Formula	Symmetry	Theory	33 component of the elastic stiffness tensor in Voigt notation [GPa]
Tb8NiGe7AsPd7	Pm	ML-r²SCAN	167
Ta₂Cr₃In	R-3m, rhombohedral	ML-r²SCAN	324
La2Y2In3Pt	P3m1	ML-r²SCAN	90
Tl₄ZrRu₅	P4/mmm, tetragonal	ML-r²SCAN	207
Pt₂Zn₇Ga	P-4m2, tetragonal	ML-r²SCAN	158
BeIn₂SiS₄	P-1, triclinic	ML-r²SCAN	48
Sr₄Be₂Ga₄BiAs₇	P4mm, tetragonal	ML-r2SCAN+rVV10	92
CaMgZnGe₂	I-4m2, tetragonal	ML-r²SCAN	108
Ca₃NiZn₈	R3m, rhombohedral	ML-r²SCAN	118
ScGeNbO₆	C2/c, monoclinic	ML-r²SCAN	254
Ba₃YU₂O₉	Cm, monoclinic	ML-r2SCAN+U	190
Ca₅Co₈Ge₄P₃C₃	Cmcm, orthorhombic	ML-r²SCAN	198